These calculated values have been blurred a little, so none is exact

1. wurtzite GaN (P63mc), C at a site normally held by Ga and the C-on-Ga substitution side by side: approximate HSE06 0/-1 transition level relative to the CBM (downward) 0.18 eV
2. beta-Si3N4 (P63/m), nearest-neighbour pair of Si substituting for N and Hf on the Si sublattice: approximate HSE06 (remark: Hf_Si–Si_N(+4) may not be converged; Hf_Si–Si_N(+3) may not be converged) transition level below conduction band (+4/+3) 5.09 eV
3. hexagonal La2O3, substitutional F on the O sublattice paired with the La vacancy: approximate HSE06 (remark: F_O–v_La can rearrange into a lower defect) depth of the -2/-3 level below the CBM 0.11 eV